- Cs3TbF6 [Fm-3m]: ML-HSE electronic permittivity 2.0